Task: estimate the ML-RPBE result for the (110) surface plane of Ag3 Au1 Te2 [#72].
Answer: ΔE_H (RPBE) 0.76 eV

Task: estimate the ML-RPBE result for the (0001) surface plane of Mg2 Ni3 Sn1 [#166].
Answer: ΔE_S (RPBE) -2.00 eV

Task: estimate the ML model of the study of adsorption in HSE06 (starting from r²SCAN's structures) result for the (10-14) surface plane of C1 Mg6 Zr2 [#166].
Answer: N adsorption energy (HSE06) -1.85 eV

Q: What does ML-DFT-r2SCAN give for the (010) surface plane of C4 Hf4 N1 Zr1 [#12]?
A: The r2SCAN-calculated hydrogen adsorption energy ΔE_H is -0.52 eV.

Q: What does ML-DFT-r2SCAN give for the (111) surface plane of La1 O1 [#225]?
A: The r2SCAN-calculated hydrogen adsorption energy ΔE_H is -0.94 eV.

Task: estimate the ML model of the study of adsorption in HSE06+D4 (starting from r²SCAN's structures) result for the (110) surface plane of O4 Sb1 Sm1 [#15].
Answer: ΔE_N* (HSE06+D4) 2.63 eV

Q: What does an ML model of the study of adsorption in HSE06+D4 (starting from r²SCAN's structures) give for the (100) surface of TbAs3O9 [Cmcm]?
A: The ΔE_H* (HSE06+D4) is -1.05 eV.

Task: estimate the ML-RPBE result for the (110) surface plane of Ba1 Ca1 Mg1 Zn1 [#216].
Answer: ΔE_H (RPBE) -0.41 eV

Q: What does an ML model of the study of adsorption in HSE06 (starting from r²SCAN's structures) give for the (10-10) surface of HoMoB4 [P321]?
A: The H adsorption energy (HSE06) is -1.35 eV.

Task: estimate the ML-RPBE result for the (001) surface plane of As1 O5 V1 [#85].
Answer: ΔE_N (RPBE) 2.97 eV

Q: What does ML-RPBE give for the (100) surface plane of Ga1 Li1 Nb2 O12 Ta2 [#35]?
A: The ΔE_H (RPBE) is -0.44 eV.

Task: estimate the ML model of the study of adsorption in HSE06 (starting from r²SCAN's structures) result for the (20-21) surface plane of Ga2 Hg2 S5 [#164].
Answer: O adsorption energy (HSE06) 2.16 eV

Q: What does an ML model of the study of adsorption in HSE06+D4 (starting from r²SCAN's structures) give for the (001) surface of K2Zn7Sn2As8 [P42/nmc]?
A: The ΔE_H* (HSE06+D4) is 0.88 eV.

Task: estimate the ML-DFT-r2SCAN result for the (100) surface plane of Mn2 Si1 [#62].
Answer: r2SCAN-calculated sulfur adsorption energy ΔE_S -2.22 eV

Task: estimate the ML-DFT-r2SCAN result for the (110) surface plane of ordered Ti0.5Zr0.5Re [#225].
Answer: r2SCAN-calculated oxygen adsorption energy ΔE_O -2.47 eV

Q: What does ML-RPBE give for the (001) surface of CrPt9Ga2 [P4/mmm]?
A: The ΔE_N (RPBE) is 0.55 eV.